# ML estimates (not simulated directly)

Formula, Method, Remark, Gravimetric density [g/cm³]
non-crystalline Te0.51Ga0.34S0.15, ML-r²SCAN+rVV10, a learned potential made the glass, 5.00
non-crystalline Te0.42Ge0.37Ga0.14Sn0.07, ML-r²SCAN+rVV10, a learned potential made the glass, 5.52
amorphous Si52B31Zr17 oxide, ML-r²SCAN+rVV10, a learned potential made the glass, 2.62
non-crystalline TiHfOx (Ti:Hf = 76:24), ML-r²SCAN+rVV10, a learned potential made the glass, 5.38
a-Ti0.83In0.17, ML-r²SCAN+rVV10, a learned potential made the glass, 5.23
non-crystalline Ge0.5Bi0.33Al0.17O1.75, ML-r²SCAN+rVV10, a learned potential made the glass, 5.71
amorphous Zn55P24In21 oxide, ML-r²SCAN+rVV10, a learned potential made the glass, 5.03
non-crystalline Ba0.53Si0.39Al0.08O1.43, ML-r²SCAN+rVV10, a learned potential made the glass, 4.40
non-crystalline Te0.61Pb0.39O1.61, ML-r²SCAN+rVV10, a learned potential made the glass, 6.63
a-Mo0.59Ti0.28Co0.13, ML-DFT (r2SCAN), a learned potential made the glass, 8.33
non-crystalline silicon hafnium oxynitride (Si0.71Hf0.29O0.633N0.911), ML-r²SCAN+rVV10, a learned potential made the glass, 5.01
amorphous Sb30Si14Se56, ML-r²SCAN+rVV10, a learned potential made the glass, 4.53
non-crystalline Si0.93K0.04W0.03Ox, ML-r²SCAN+rVV10, a learned potential made the glass, 2.36
non-crystalline hafnium strontium oxynitride (Hf0.94Sr0.06O1.484N0.304), ML-r²SCAN+rVV10, a learned potential made the glass, 9.38
amorphous Al74Ti26 oxide, ML-r²SCAN+rVV10, a learned potential made the glass, 3.41
non-crystalline Ge0.44Se0.44Si0.12, ML-r²SCAN+rVV10, a learned potential made the glass, 4.45
a-Zr0.54Cu0.2Ni0.16Ta0.1, ML-DFT (r2SCAN), a learned potential made the glass, 8.13
non-crystalline silicon tungsten zirconium oxynitride (Si0.7W0.16Zr0.14O1.364N0.531), ML-r²SCAN+rVV10, a learned potential made the glass, 3.86
non-crystalline germanium aluminum magnesium zirconium oxynitride (Ge0.32Al0.29Mg0.24Zr0.15O0.646N0.646), ML-r²SCAN+rVV10, a learned potential made the glass, 4.11
amorphous Co72Cu17Zr11, ML-DFT (r2SCAN), a learned potential made the glass, 8.56
a-Fe0.51Co0.26Y0.23, ML-DFT (r2SCAN), a learned potential made the glass, 6.64
non-crystalline Ta0.43Hf0.4Zr0.14Si0.03O2.21, ML-r²SCAN+rVV10, a learned potential made the glass, 7.94
non-crystalline Te0.5Ga0.24Ge0.13Se0.13, ML-r²SCAN+rVV10, a learned potential made the glass, 5.23
non-crystalline tungsten magnesium oxynitride (W0.87Mg0.13O1.096N1.096), ML-r²SCAN+rVV10, a learned potential made the glass, 7.74
non-crystalline silicon calcium oxynitride (Si0.53Ca0.47O0.404N0.751), ML-r²SCAN+rVV10, a learned potential made the glass, 2.95
non-crystalline Sn0.63Zr0.22Si0.15Ox, ML-r²SCAN+rVV10, a learned potential made the glass, 5.68
a-Co0.57B0.27Sc0.16, ML-DFT (r2SCAN), a learned potential made the glass, 6.66
non-crystalline Hf0.59Mg0.28Si0.13O1.72, ML-r²SCAN+rVV10, a learned potential made the glass, 7.25
non-crystalline Hf0.69Pb0.19Al0.12O1.75, ML-r²SCAN+rVV10, a learned potential made the glass, 8.63
"non-crystalline gallium indium zinc oxide (In/(Ga+In+Zn) = 0.35, Zn/(Ga+In+Zn) = 0.25)", ML-r²SCAN+rVV10, a learned potential made the glass, 5.95
non-crystalline Hf0.74Al0.14Mg0.12O1.81, ML-r²SCAN+rVV10, a learned potential made the glass, 8.31
amorphous Sn51Ta30Ge19 oxide, ML-r²SCAN+rVV10, a learned potential made the glass, 6.53